Estimated by a model fitted to DFT

Calculations on a vacancy–Ga defect pair (V_In–Ga_In) in bixbyite In₂O₃ with surrogate HSE yield a pairing energy for neutral pair from neutral constituents (positive if bound) of 0.35 eV.
Calculations on a Ni–F defect pair (Niᵢ–Fᵢ) in diamond-cubic Ge with surrogate HSE yield a pairing energy for E_F at midgap (positive if bound) of 0.23 eV.
With ML-predicted HSE, we obtain for a Cl–Al defect pair (Cl_N–Al_B) in h-BN a pairing energy for Al_B⁰ + Cl_N⁺ -> (Al_B-Cl_N)⁺ (positive if bound) of 1.92 eV.
With estimated HSE, we obtain for a Lu–C defect pair (Lu_Si–C_Si) in alpha-quartz SiO₂ (P3₂21, trigonal) a pairing energy for C_Si⁰ + Lu_Si⁰ -> (C_Si-Lu_Si)⁰ (positive if bound) of 1.45 eV.
Calculations on a Pd–B defect pair (Pd_C–B_C) in cubic diamond (C) with ML-predicted HSE yield a pairing energy for neutral pair from neutral constituents (positive if bound) of 3.01 eV.
Calculations on Y on Mg's site next to a vacancy of O in MgO (Fm-3m) with ML-HSE yield a pairing energy for Y_Mg⁰ + V_O⁰ + e⁻ -> (Y_Mg-V_O)⁻ (positive if bound) of 0.95 eV.
With surrogate HSE, we obtain for Ba on Ga's site next to interstitial Li in zinc-blende GaAs (F-43m) a pairing energy for Ba_Ga⁰ + Liᵢ⁺ -> (Ba_Ga-Liᵢ)⁺ (positive if bound) of 0.32 eV.
With ML-HSE, we obtain for a Mo–B defect pair (Mo_Hf–B_Hf) in m-HfO₂ a pairing energy for B_Hf⁻ + Mo_Hf²⁺ -> (B_Hf-Mo_Hf)⁺ (positive if bound) of 1.07 eV.